amorphous In63Ga21Ge16 oxide | ML-r2SCAN+rVV10 (remark: a learned potential made the glass) | tensile modulus 104 GPa